Machine-learning estimates, not calculations

wurtzite GaN (space group P63mc), Mn on Ga's site next to Ta on Ga's site / ML-predicted HSE06 / binding energy with the Fermi level at mid-gap: 1.19 eV